ML-r²SCAN+rVV10 gives V(Te)⁰ in K2HgGeTe4 in I-42m (Te-rich) a defect formation energy of 1.2 eV.
ML-r2SCAN meta-GGA gives a neutral S vacancy in Na4Tb3CeP8S24 in Cmcm (S-rich) a defect formation energy of 1.2 eV.
ML-r2SCAN meta-GGA gives V(N)⁰ in Li2Ca4Ni5Ge4N3 in C2/m (N-rich) a defect formation energy of 1.9 eV.
ML-r2SCAN meta-GGA gives a neutral W vacancy in W2Fe5SiB2 in P4/mbm (W-rich) a defect formation energy of 2.3 eV.
ML-HSE06 hybrid DFT gives V(Se)⁰ in Sc2BiInSe4 in P-3m1 (Se-rich) a defect formation energy of 2.8 eV.
ML-r2SCAN meta-GGA predicts that Vac(Te)⁰ in V5Te3 in P63/mcm (Te-rich) has a defect formation energy of 2.5 eV.
ML-r2SCAN meta-GGA gives V(Ga)⁰ in Mg16Ga6Sb12Pd13 in C2/m (Ga-rich) a defect formation energy of 1.0 eV.
ML-r2SCAN meta-GGA gives V(O)⁰ in Lu3HfSiO4(AsO4)3 in Pm (O-rich) a defect formation energy of 2.2 eV.